Neural-network predictions for known or invented materials (not simulated directly)

ML-r2SCAN+rVV10 run on BiYSe3 [R3m, no. 160] finished: isotropic average of the lattice thermal conductivity tensor at 300 K without isotopic disorder (phonon Boltzmann equation, r2SCAN meta-GGA) = 3.1 W/m·K
ML-r2SCAN meta-GGA run on Zr2NiO5 [Cmcm, no. 63], calculated at 300 K finished: kL (no isotope scattering) = 7 W/m·K
ML-r2SCAN meta-GGA run on SrCaH8N4 [P-1], at 300 K finished: kL (no isotope scattering) = 1.8 W/m·K
ML-r2SCAN meta-GGA run on Zn2YW2O12As [I4_1/a, no. 88], calculated at 300 K finished: kL (no isotope scattering) = 2.3 W/m·K
ML-r2SCAN meta-GGA run on Pr2TaTi2AsO11 [Pc], temperature: 300 finished: isotropic average of the lattice thermal conductivity tensor at 300 K without isotopic disorder (phonon Boltzmann equation, r2SCAN meta-GGA) = 2.2 W/m·K
ML-r2SCAN+rVV10 run on Si2Te3 [P6_122, no. 178] finished: isotropic average of the lattice thermal conductivity tensor at 300 K without isotopic disorder (phonon Boltzmann equation, r2SCAN meta-GGA) = 0.7 W/m·K
ML-r2SCAN+rVV10 run on Bi3ScSe6 [P4_2/mnm, no. 136], calculated at 300 K finished: kL (no isotope scattering) = 1.0 W/m·K
ML-r2SCAN meta-GGA run on Li2CaSnH8 [P42/mnm], temperature: 300 finished: isotropic average of the lattice thermal conductivity tensor at 300 K without isotopic disorder (phonon Boltzmann equation, r2SCAN meta-GGA) = 4 W/m·K
ML-r2SCAN+D4 run on SnSSe [P2_1/c, no. 14] finished: isotropic average of the lattice thermal conductivity tensor at 300 K without isotopic disorder (phonon Boltzmann equation, r2SCAN meta-GGA) = 1.1 W/m·K
ML-r2SCAN meta-GGA run on Cu2GeSeS2 [Imm2, no. 44] finished: isotropic average of the lattice thermal conductivity tensor at 300 K without isotopic disorder (phonon Boltzmann equation, r2SCAN meta-GGA) = 6 W/m·K
ML-r2SCAN+rVV10 run on V2Mg2O7 [P-1, no. 2] finished: isotropic average of the lattice thermal conductivity tensor at 300 K without isotopic disorder (phonon Boltzmann equation, r2SCAN meta-GGA) = 2.8 W/m·K
ML-r2SCAN meta-GGA run on In3CuP2S2 [P-4m2, no. 115], temperature: 300 finished: isotropic average of the lattice thermal conductivity tensor at 300 K without isotopic disorder (phonon Boltzmann equation, r2SCAN meta-GGA) = 9 W/m·K